Rough figures, taken from calculations and perturbed at random

| formula | space group | system | theory | remark | result |
|---|---|---|---|---|---|
| wurtzite GaN | P63mc | vacancy of N next to interstitial H | approximate HSE06 | the atom fills the vacancy | pair binding energy (positive = bound) for (V<sub>N</sub>–H<sub>i</sub>) (q = +2) from V<sub>N</sub> (q = +1) + H<sub>i</sub> (q = +1) 0.63 eV |
| 4H-SiC | P63mc | B on C's site next to Si on C's site | approximate HSE06 | at or just beyond a band edge in HSE06 | (2+/+) charge transition level above the VBM -0.11 eV |
| ordered crystalline GaInO<sub>4</sub>Zn | P2/m | interstitial Sb (Sb<sub>i</sub>) diffusion, triply positive | approximate HSE06 | In r2SCAN a form with the displaced host atom further from the guest, or the host further rearranged, lies up to 0.3 eV below the lowest compact form | ΔE<sub>m</sub> ([0 1 0] direction) 1.54 eV |
| monoclinic HfO<sub>2</sub> | P2<sub>1</sub>/c | interstitial Ti (Ti<sub>i</sub>) diffusion, net charge +4 | approximate r2SCAN | - | ΔE<sub>m</sub> ([1 0 1] direction) 2.55 eV |
| hexagonal La2O3 | P-3m1 | Al on La's site next to Ge on La's site | approximate HSE06 | - | (+/-) charge transition level below the CBM 2.56 eV |
| monoclinic O<sub>2</sub>Zr | - | Sr<sub>Zr</sub>–Cl<sub>O</sub> center | approximate HSE06 | the host may rearrange around Cl_O(+3); the host may rearrange around Sr_Zr(0) | pair binding energy (positive = bound) for (Cl<sub>O</sub>–Sr<sub>Zr</sub>) (q = +4) from Cl<sub>O</sub> (q = +3) + Sr<sub>Zr</sub> (q = 0) + h⁺ 1.65 eV |
| WC-type NTa | P-6m2 | interstitial F (F<sub>i</sub>) diffusion | approximate r2SCAN | In r2SCAN a form with the displaced host atom further from the guest, or the host further rearranged, lies up to 1.2 eV below the lowest compact form | ΔE<sub>m</sub> ([0 0 1] direction) 3.94 eV |
| wurtzite AlN | - | Li<sub>Al</sub>–C<sub>N</sub> center | approximate HSE06 | C_N–Li_Al(+2) has rearranged away from the named sites; C_N–Li_Al can rearrange into a lower defect | pair binding energy (positive = bound) for (C<sub>N</sub>–Li<sub>Al</sub>) (q = +2) from C<sub>N</sub> (q = +1) + Li<sub>Al</sub> (q = +1) 4.24 eV |
| anatase (O<sub>2</sub>Ti) | - | Y<sub>Ti</sub>–Y<sub>Ti</sub> center | approximate HSE06 | - | pair binding energy (positive = bound) for (Y<sub>Ti</sub>–Y<sub>Ti</sub>) (q = -2) from Y<sub>Ti</sub> (q = -1) + Y<sub>Ti</sub> (q = -1) -0.11 eV |
| rhombohedral FOY | R-3m | interstitial Ta (Ta<sub>i</sub>) diffusion, net charge +5 | approximate r2SCAN | In r2SCAN a form with the displaced host atom further from the guest, or the host further rearranged, lies up to 0.3 eV below the lowest compact form; In r2SCAN the search met a form with two or more host atoms on other elements' sites, 3.6 eV under the path's top; The r2SCAN search in 96 sites also met a path whose top is at only about 2.0 eV | 2D migration barrier in the (0 0 1) plane 3.21 eV |
| rhombohedral AlLaO<sub>3</sub> | R-3c | Si<sub>Al</sub>–N<sub>O</sub> center | approximate HSE06 | N_O–Si_Al(+5) may not be converged | (5+/4+) charge transition level above the VBM 0.32 eV |
| alpha-quartz SiO2 | P3221 | S on O's site next to S on O's site | approximate HSE06 | - | (2+/+) charge transition level above the VBM 1.38 eV |